Machine-learning estimates, not calculations

surrogate HSE06 gives a strontium atom occupying a hafnium site beside selenium in place of one oxygen atom in monoclinic HfO2 in P21/c a binding energy of the pair in charge state +4 of 3.29 eV.

ML-estimated HSE06 predicts that the Br_O-S_O complex in θ-Al2O3 has a binding energy of the complex formed via Br_O(+1) + S_O(0) → Br_O–S_O(+1) of 0.28 eV.

ML-estimated HSE06 gives the Cl_Si-Ga_Si pair in diamond cubic Si (remark: shallow levels aren't counted) a transition level above valence band (+1/0) of 0.91 eV.

surrogate HSE06 gives the +1 state of Cr_C–V_C pair in SiC (3C) a migration barrier of 6.1 eV.

ML-estimated HSE06 gives the C_O-Si_Ge complex in α-quartz GeO2 in P3121 (remark: shallow levels aren't counted) a +1/0 level, VBM-referenced of 2.54 eV.

ML-r2SCAN gives Al on interstitial sites carrying total charge +1 in InGaAs2 in P-4m2 (ordered zinc-blende) a hopping barrier for long-range diffusion of 0.95 eV.

surrogate HSE06 predicts that an interstitial N atom with a single Cd atom replacing Ga as its nearest neighbour in wurtzite GaN has a binding energy for all-neutral constituents of 2.36 eV.

estimated HSE06 predicts that one Ge atom in place of a host C atom paired with interstitial Fe at nearest-neighbour distance in C in Fd-3m has a complex binding energy for total charge -1 of 0.84 eV.

ML-estimated HSE06 gives S on O's site next to interstitial H in bixbyite In2O3 a pair binding energy at total charge +7 of -1.63 eV.

estimated HSE06 predicts that the first-neighbour pair formed by Nb on the Ga sublattice and Be on the Ga sublattice in β-Ga2O3 in C2/m has a E_B (neutral) of 3.01 eV.

estimated HSE06 gives Hf in place of one Zr atom next to a Zr_i interstitial in monoclinic ZrO2 in P21/c a fixed-charge binding energy for Hf_Zr(0) + Zr_i(0) → Hf_Zr–Zr_i(0) of 0.15 eV.

ML-predicted r2SCAN predicts that vacancy-mediated molybdenum diffusion in Ge in Fd-3m (diamond-cubic, on Ge's site, paired with a vacancy of Ge, charge +3) has a migration energy of 1.6 eV.

estimated HSE06 predicts that a Ti_Sc substitution beside an Ag atom occupying a Sc site in cubic Sc2O3 in Ia-3 has a binding energy (positive if they attract) (between neutral defects) of 3.13 eV.

ML-HSE06 gives Zn occupying one Si site adjacent to Cd occupying one Si site in orthorhombic Si2N2O (remark: shallow levels aren't counted) a ε(+1/0) measured down from the conduction band edge of 6.37 eV.

estimated HSE06 predicts that zirconium replacing an aluminum atom paired with a nickel interstitial in w-AlN (remark: shallow levels aren't counted) has a 0/-1 thermodynamic level (from VBM) of 5.01 eV.

surrogate HSE06 predicts that a Zr atom occupying a Si site beside a Sr atom occupying a Si site in low quartz (SiO2) has a binding energy (positive if they attract) (Sr_Si(-2) + Zr_Si(0) → Sr_Si–Zr_Si(-2)) of 0.1 eV.

estimated HSE06 gives Re on the Hf site beside C on the O site in Hf0.5Zr0.5O2 in hafnia's polar orthorhombic form, with Hf and Zr in alternate (001) planes a binding energy of the -3 complex of 0.46 eV.

estimated r2SCAN predicts that the Pt interstitial [0] in ZrSiO4 (zircon-type) has a kinetic barrier to long-range diffusion of 0.33 eV.

surrogate HSE06 gives the C_W-Si_W complex in 2H-WS2 in P63/mmc (remark: shallow levels aren't counted) a location of ε(0/-1) above the valence band edge of 0.22 eV.

estimated HSE06 predicts that the nearest-neighbour configuration of one Si atom in place of a host Ga atom and a single Hf atom replacing Ga in zinc-blende GaAs has a pair binding energy at total charge 0 of -0.22 eV.

ML-predicted HSE06 gives a complex of substitutional niobium on the boron sublattice and a Se_As substitution in cubic BAs in F-43m a binding energy (positive if they attract) (between neutral defects) of 0.82 eV.

estimated HSE06 predicts that the nearest-neighbour pair of a single Si atom replacing Zn and Sb occupying one In site in crystalline InGaZnO4, with Ga and Zn ordered in rows has a complex binding energy with E_F at the conduction band's bottom of -0.91 eV.

ML-estimated HSE06 predicts that the +1 state of Zr(i) in zinc-blende InP has a diffusion barrier of 1.82 eV.

ML-predicted HSE06 gives a F atom at an interstitial site next to interstitial Na in hexagonal La2O3 in P-3m1 a binding energy, neutral complex from neutral partners of 4.55 eV.